Neural-network predictions for materials that may not exist:

| compound | symmetry | functional | worst-axis ρ$_{0λ}$ [×10⁻¹⁶ Ω m²] |
|---|---|---|---|
| Ti$_5$Rh$_4$Ga | P4/mmm | ML-DFT (r2SCAN) | 24.4 |
| La$_2$MnIr$_3$Sb$_4$ | P$\bar{4}$m2 | ML-DFT (r2SCAN) | 64 |
| Ba$_3$Zn$_7$Ga$_3$Ir | Pm | ML-DFT (r2SCAN) | 47.9 |
| MnPd$_5$ | P4/mmm | ML-DFT (r2SCAN) | 13.7 |
| Ca5Si4 | P1 | ML-DFT (r2SCAN) | 137 |
| PrGdPt$_2$Pb$_2$ | P6$_3$mc | ML-DFT (r2SCAN) | 37.8 |
| Sc$_2$RhIr$_3$Ge$_4$ | P$\bar{4}$m2 | ML-DFT (r2SCAN) | 30.2 |
| CuPd$_5$As$_4$ | C2/m | ML-DFT (r2SCAN) | 19.4 |
| Ta$_3$Cr$_8$Ga | P3m1 | ML-DFT (r2SCAN) | 23.6 |
| La5Ga2Sn | I4/mcm | ML-DFT (r2SCAN) | 47.3 |
| Hf$_4$B$_3$Ga | Pmm2 | ML-DFT (r2SCAN) | 37.1 |
| Sc$_4$Rh$_3$Au | P4/mmm | ML-DFT (r2SCAN) | 14.8 |
| Ca$_3$Zn$_8$Al$_3$ | Immm | ML-DFT (r2SCAN) | 21.7 |
| Y$_2$Cr$_4$Al$_3$Sb$_3$ | P2/m | ML-DFT (r2SCAN) | 100 |
| FePd$_5$Cu$_2$ | Fmm2 | ML-DFT (r2SCAN) | 17.0 |
| Ca$_2$Pd$_2$Al | Pmmm | ML-DFT (r2SCAN) | 35.9 |
| Ca3IrIn3Au2 | P-62m | ML-DFT (r2SCAN) | 20.9 |
| VFeNiGa | I$\bar{4}$m2 | ML-DFT (r2SCAN) | 18.1 |
| Mg$_8$SeZn$_2$ | C2/m | ML-DFT (r2SCAN) | 19.8 |
| CeNdTa$_2$Ir$_2$ | Fddd | ML-r2SCAN+rVV10 | 23.6 |
| Zr$_2$IrAu$_3$ | Pmm2 | ML-DFT (r2SCAN) | 27.6 |
| YBr | R$\bar{3}$m | ML-r2SCAN+rVV10 | 180 |
| La$_3$Mg$_2$Ga | P4/mmm | ML-DFT (r2SCAN) | 27.9 |
| InSn$_6$Se$_8$ | R$\bar{3}$ | ML-r2SCAN+rVV10 | 79 |
| TiVCP | P6$_3$mc | ML-DFT (r2SCAN) | 34.7 |
| La3PdIn2 | P4/mmm | ML-DFT (r2SCAN) | 24.2 |
| TaFe$_2$Ir | I$\bar{4}$m2 | ML-DFT (r2SCAN) | 12.5 |
| Mg5Rh6Ge | Immm | ML-DFT (r2SCAN) | 13.4 |
| Sr$_6$IrZn | C2/m | ML-r2SCAN+rVV10 | 40.3 |
| TaFe$_3$Co$_8$B$_5$ | R$\bar{3}$m | ML-DFT (r2SCAN) | 23.9 |
| Ga$_2$PdAg$_3$ | Cm | ML-DFT (r2SCAN) | 15.0 |
| Sc$_5$HfAs$_6$ | R3 | ML-DFT (r2SCAN) | 33.0 |